Estimated by a model fitted to DFT

Within ML-estimated r2SCAN+rVV10, the CrB(111)/Sc₂C(011̄1) interface is found to have an ideal work of separation of 3.5 J m⁻².

the NbP(101)/YSe(100) interface was studied in ML-estimated r2SCAN+rVV10, where its ideal work of separation equals 2.4 J m⁻².

Within ML-estimated r2SCAN+rVV10, the AgMg(110)/Ti-terminated 211 MAX-type Ti₂SC(0001) interface (remark: this method has passed no lab check, and failed one on pairs that react) is found to have an ideal work of separation of 2.9 J m⁻².

Fm-3m HfN(100) on Fm-3m SnF3(100) was studied in ML-estimated r2SCAN+rVV10 (remark: this method failed a lab check: work of separation), where its ideal work of separation equals 1.5 J m⁻².

the K₂PtCl₄(001)/TmN(100) interface was studied in ML-estimated r2SCAN+rVV10, where its ideal work of separation equals 0.3 J m⁻².

the Er(101̄0)/Re(0001) interface was studied in ML-estimated r2SCAN+rVV10, where its ideal work of separation equals 3.8 J m⁻².

the V₆Si₅(010)/GaF₃(101̄4) interface was studied in ML-estimated r2SCAN+rVV10 (remark: this method failed a lab check: work of separation), where its ideal work of separation equals 1.9 J m⁻².

the SrAg₅(0001)/AlGaAs₂(100) [zincblende (110)] interface was studied in ML-estimated r2SCAN+rVV10 (remark: this method failed a lab check: work of separation), where its ideal work of separation equals 1.3 J m⁻².

the MgBr₂(0001)/Cs₂PbCl₆(111) interface was studied in ML-estimated r2SCAN+rVV10, where its ideal work of separation equals 0.2 J m⁻².

Within ML-estimated r2SCAN+rVV10, the NdS₂(100)/Ca₂SnO₄(010) interface is found to have an ideal work of separation of 1.2 J m⁻².

the LiI(110)/Ca₂SnO₄(010) interface was studied in ML-estimated r2SCAN+rVV10, where its ideal work of separation equals 1.1 J m⁻².

Within ML-estimated r2SCAN+rVV10, Pm-3m HfRu(100) on C2/m TaTe2(20-1) is found to have an ideal work of separation of 2.3 J m⁻².